# A fitted model's guesses for materials that may not exist (not first-principles results)

1. amorphous Ti<sub>0.9</sub>Be<sub>0.1</sub>O<sub>1.9</sub> on a GaN substrate: ML-r2SCAN with hybrid band edges (remark: a learned potential made the glass; this method failed a lab check) electron barrier 0.6 eV
2. KCaF3 (space group Pm-3m), interstitial F: ML-DFT-HSE06 (remark: further charges may be stable) transition level above valence band (+1/0) 0.4 eV